Neural-network predictions for materials that may not exist (not calculations).

[ML-r2SCAN meta-GGA] TaRuSrO6 (P312), (0001)-oriented surface, from the bulk band edges: ionization potential (IP) = 4.13 eV